Compound & Space group & Theory & Remark & Result \\
\hline
La$_4$TiNb$_4$Pd$_2$Se$_4$O$_{16}$ & P2$_1$/c & ML-GW (G₀W₀@r2SCAN) & - & estimated bandgap 1.5 eV \\
Bi(0001) deposited on BaO-terminated BaZrO$_3$(001) (cubic perovskite structure) & - & ML-r2SCAN+rVV10 & this method failed a lab check & work of separation 0.3 J/m² \\